Approximate values from a learned model for materials that may not exist:

Task: estimate the ML-r²SCAN+rVV10 result for Be3GaCo2Te2As3Se (space group C2/m) (remark: without LO-TO splitting).
Answer: top zone-centre optical mode 570 cm^-1

Task: estimate the ML-r²SCAN+rVV10 result for Cs<sub>2</sub>LaScGe<sub>2</sub>Cl<sub>12</sub> (space group C2).
Answer: hole effective mass 7 m0